These calculated values have been blurred a little, so none is exact.

The approximate DFT (r2SCAN) prediction for the energy of segregation to the interface from within GaAs of the AlAs/GaAs(001) heterojunction with an interfacial Cu interstitial (1.56×10¹⁴ per cm²) is about -0.3 eV.
The approximate hybrid DFT (HSE06) functional places the ΔE_seg (bulk Ge → interface) for Br in an interfacial interstitial site of the Ge-on-Si(111) heterostructure (1.95×10¹⁴ per cm²) (remark: another sort of site lies lower) at 0.01 eV.
If you need the interface separation energy for FeP2 (010)/AlAsO4 (01-12), approximate r2SCAN+rVV10 gives about 1.60 J/m².
For a system consisting of a-HfO2 covered by crystalline TaWN2, with 7 interfacial O atoms per nm² (remark: a learned potential made the glass), the approximate DFT (r2SCAN) work of adhesion W_ad for rigid separation is 4.85 J/m².
When Te in place of N at the interface of Al0.25Ga0.75N on GaN(0001) (2.85×10¹⁴ per cm²) is treated with approximate hybrid DFT (HSE06), the energy at the N site in the second atomic layer of GaN relative to the main interface site is 0.1 eV.
Within approximate hybrid DFT (HSE06), the complex binding energy (positive if bound) for neutral pair from neutral constituents for the Hf–P complex (HfSi–PSi) in beta-silicon nitride comes to about 1.0 eV.
At the approximate hybrid DFT (HSE06) level, the (0/−) thermodynamic transition level below the conduction band edge for the Mg–vacancy complex (MgB–VB) in zinc-blende boron nitride (remark: Mg_B–v_B(0) can rearrange into a lower defect; Mg_B–v_B can rearrange into a lower defect) is about 3.57 eV.
